Estimates for ideal, clean interfaces

surrogate r2SCAN+rVV10 run on BaTe(100) [Fm-3m]/SiO2(100) [I-42d] finished: ideal work of separation = 1.43 J m⁻²
surrogate r2SCAN+rVV10 run on I4/mmm HfH2(101) on Fm-3m Al(111) finished: ideal work of separation = 2.03 J m⁻²
surrogate r2SCAN+rVV10 run on NbTe2(20-1) [C2/m]/ZrH2(101) [I4/mmm] finished: ideal work of separation = 0.93 J m⁻²
surrogate r2SCAN+rVV10 run on Ni2B(101) [I4/mcm]/CoB(001) [Pnma] finished: ideal work of separation = 4.56 J m⁻²
surrogate r2SCAN+rVV10 run on P63/mmc V2AlC(0001) on Ibam Ba2ZnBi2(011) (remark: this method failed a lab check: work of separation) finished: ideal work of separation = 2.01 J m⁻²
surrogate r2SCAN+rVV10 run on Pmmn RuB2(001) on Fm-3m LiBr(100) (remark: this method failed a lab check: work of separation) finished: ideal work of separation = 0.97 J m⁻²
surrogate r2SCAN+rVV10 run on Ag2O(100) [Pn-3m]/Cs2TeBr6(100) [Fm-3m] finished: ideal work of separation = 0.5 J m⁻²
surrogate r2SCAN+rVV10 run on VIr3(111) [Pm-3m]/TiH2(101) [I4/mmm] finished: ideal work of separation = 3.69 J m⁻²
surrogate r2SCAN+rVV10 run on P-3m1 Ni2In3(01-11) on F-43m ScAuSn(100) (remark: this method failed a lab check: work of separation) finished: ideal work of separation = 1.97 J m⁻²
surrogate r2SCAN+rVV10 run on HoMg(110) [Pm-3m]/Sc2C(01-11) [P-3m1] finished: ideal work of separation = 2.03 J m⁻²
surrogate r2SCAN+rVV10 run on InGaAs2(112) [P-4m2] [zincblende (110)]/SrF2(110) [Fm-3m] finished: ideal work of separation = 0.67 J m⁻²
surrogate r2SCAN+rVV10 run on Cmcm SrSn(010) on Immm RbO(011) (remark: this method failed a lab check: work of separation) finished: ideal work of separation = 0.29 J m⁻²
surrogate r2SCAN+rVV10 run on LuIr2(100) [Fd-3m]/TaSb2(001) [C2/m] finished: ideal work of separation = 4 J m⁻²
surrogate r2SCAN+rVV10 run on CoB(210) [Pnma]/NiSi2(110) [Fm-3m] finished: ideal work of separation = 3.49 J m⁻²
surrogate r2SCAN+rVV10 run on In4Te3(010) [Pnnm]/SrS(100) [Fm-3m] finished: ideal work of separation = 0.26 J m⁻²
surrogate r2SCAN+rVV10 run on PrH2(111) [Fm-3m]/Hf5Te4(110) [I4/m] finished: ideal work of separation = 1.1 J m⁻²
surrogate r2SCAN+rVV10 run on WB(001) [I41/amd]/BAs(100) [F-43m] (remark: this method failed a lab check: work of separation) finished: ideal work of separation = 2.34 J m⁻²
surrogate r2SCAN+rVV10 run on Ta(110) [Im-3m]/Rb2PtCl6(111) [Fm-3m] (remark: this method failed a lab check: work of separation) finished: ideal work of separation = 1.63 J m⁻²
surrogate r2SCAN+rVV10 run on LaSn3(111) [Pm-3m]/CoSi2(111) [Fm-3m] finished: ideal work of separation = 2.07 J m⁻²
surrogate r2SCAN+rVV10 run on PtTe2(0001) [P-3m1]/ZnAl2S4(111) [Fd-3m] (remark: this method failed a lab check: work of separation) finished: ideal work of separation = 0.69 J m⁻²
surrogate r2SCAN+rVV10 run on ThRh3(110) [Pm-3m]/CuAlO2(01-12) [R-3m] (remark: this method failed a lab check: work of separation) finished: ideal work of separation = 1.83 J m⁻²
surrogate r2SCAN+rVV10 run on ZnF2(100) [P42/mnm]/LaVO4(010) [P21/c] finished: ideal work of separation = 0.77 J m⁻²
surrogate r2SCAN+rVV10 run on BaZnOS(011) [Cmcm]/CaZn2P2(0001) [P-3m1] finished: ideal work of separation = 0.81 J m⁻²
surrogate r2SCAN+rVV10 run on Lu(10-11) [P63/mmc]/YGe(001) [Cmcm] finished: ideal work of separation = 2.14 J m⁻²